Machine-learning estimates, not calculations

Crystal, Space group, Case, Functional, Remark, Result
α-Al2O3, R-3c, interstitial F next to interstitial O, surrogate HSE06, shallow levels aren't counted, position of the 0/-1 level above the VBM 2.07 eV
monoclinic ZrO2, -, extra H atom between lattice sites and the C-on-Zr substitution side by side, ML-HSE06, shallow levels aren't counted, transition level above valence band (-1/-3) 4.56 eV
AlN, -, "Ru(i), q = 0, wurtzite", ML-estimated r2SCAN, -, kinetic barrier to long-range diffusion 1.4 eV
diamond, -, nearest-neighbor pair of interstitial lithium and arsenic replacing a carbon atom, ML-predicted HSE06, shallow levels aren't counted, +2/+1 ionization level above the VBM 2.56 eV
α-quartz SiO2, -, F_i defect as a nearest neighbour of one C atom in an interstitial position, ML-predicted HSE06, -, binding energy for E_F pinned at the conduction band's bottom -0.64 eV
silicon, -, Pd substituting for Si paired with Cu at an interstitial site at nearest-neighbour distance, ML-HSE06, -, binding energy (positive if they attract) (Pd_Si(-1) + Cu_i(0) → Pd_Si–Cu_i(-1)) 1.05 eV
anatase TiO2, -, "H_i, q = -1", ML-predicted r2SCAN, -, long-range migration barrier 0.71 eV
zinc-blende GaSb, F-43m, As at a site normally held by Sb next to the Sc-on-Ga substitution, ML-HSE06, -, binding energy (Fermi level at the valence band's top) 0.2 eV
HfZrO4, Pc, "complex of S at an O site and a K atom at an interstitial site, an ordered alloy", ML-estimated HSE06, -, binding energy (positive if they attract) (between neutral defects) 0.28 eV
4H-SiC, -, substitutional B on the Si sublattice next to a F_i interstitial, ML-estimated HSE06, -, "complex binding energy, B_Si(-1) + F_i(-1) → B_Si–F_i(-2) -0.52 eV"
zinc-blende CdTe, -, Sc-on-Cd substitution and a single Cu interstitial side by side, surrogate HSE06, -, equilibrium binding energy at mid-gap -0.23 eV
monoclinic HfO2, -, I_O-Li_i pair, ML-predicted HSE06, -, binding energy when E_F lies at the host's own trapped hole's level -1.04 eV
β-Si3N4, P63/m, O interstitial beside Fe at a Si site, surrogate HSE06, shallow levels aren't counted, "0/-1 level, VBM-referenced 1.37 eV"
2H-MoS2, -, Mo monovacancy immediately neighbouring substitutional Ga on the Mo site, surrogate HSE06, shallow levels aren't counted, -2/-3 charge-state transition energy above the VBM 0.87 eV
GaN, -, "Ag atom at an interstitial site with charge +1, wurtzite", surrogate r2SCAN, -, migration energy 0.75 eV
rock-salt MgO, -, single B atom replacing Mg and the Ag-on-Mg substitution on neighbouring sites, ML-predicted HSE06, shallow levels aren't counted, energy of the -1/-2 transition above the valence band top 6.4 eV
zinc-blende BAs, -, first-neighbour pair formed by interstitial F and Ca on the B sublattice, surrogate HSE06, -, association energy for Ca_B(-1) + F_i(-1) → Ca_B–F_i(-2) 0.19 eV
h-BN, P63/mmc, complex of C in place of one N atom and Mo on the B site, ML-estimated HSE06, -, neutral-state association energy 3.26 eV
litharge-type SnO, -, Sr_Sn-V_Sn pair, ML-estimated HSE06, -, binding energy (positive if they attract) (between neutral defects) 0.58 eV
"crystalline InGaZnO4, with Ga and Zn ordered in rows", -, Mg on In's site next to Y on Zn's site, ML-estimated HSE06, -, fixed-charge binding energy for Mg_In(0) + Y_Zn(+1) → Mg_In–Y_Zn(+1) 0.11 eV
zircon (ZrSiO4), -, P occupying one Zr site paired with Zn at a site normally held by Zr at nearest-neighbour distance, ML-predicted HSE06, shallow levels aren't counted, +1/0 level below the conduction band minimum 5.68 eV
germanium, -, "complex of Si at a Ge site and an extra, interstitial Fe atom", surrogate HSE06, -, binding energy (attraction positive) for Si_Ge(0) + Fe_i(+1) → Si_Ge–Fe_i(+1) 0.07 eV
cubic Y2O3, Ia-3, N on O's site next to interstitial Li, ML-HSE06, -, defect-pair binding energy for N_O(-1) + Li_i(+1) → N_O–Li_i(0) 0.58 eV
wurtzite ZnO, -, +1 state of Nb(Zn) diffusing via V(Zn), estimated HSE06, -, kinetic barrier to long-range diffusion 1.86 eV
zinc-blende GaAs, F-43m, Ti on Ga's site next to interstitial Li, ML-estimated HSE06, -, pair binding energy for a Fermi level at the conduction band's bottom 0.05 eV
bulk 2H-WS2, -, substitutional Hf on the W site as a nearest neighbour of a single O atom replacing S, estimated HSE06, shallow levels aren't counted, transition level for 0/-1 relative to the VBM 0.25 eV
rutile SnO2, -, single N atom replacing O with C substituting for Sn as its nearest neighbour, estimated HSE06, -, binding energy associated with C_Sn(0) + N_O(0) → C_Sn–N_O(0) 0.8 eV
ceria (CeO2), -, Mn occupying one Ce site and the In_Ce substitutional defect on neighbouring sites, ML-HSE06, shallow levels aren't counted, thermodynamic -3/-4 level above the valence band 3.33 eV
In2O3, Ia-3, "Se migration by the interstitial mechanism, bixbyite, charge +4", ML-predicted r2SCAN, -, diffusion barrier 1.58 eV
"hafnon, HfSiO4", -, S substituting for O paired with the Ni interstitial at nearest-neighbour distance, surrogate HSE06, shallow levels aren't counted, +4/+3 level relative to the VBM 0.5 eV
β-Ga2O3, C2/m, N on the O site beside Mo on the Ga site, ML-predicted HSE06, shallow levels aren't counted, ε(+4/+2) above the valence band maximum 0.5 eV
zinc-blende SiGe, F-43m, "vacancy of Ge next to interstitial Be, an ordered alloy", ML-HSE06, -, energy released by the reaction v_Ge(-1) + Be_i(+2) → v_Ge–Be_i(+1) 2.1 eV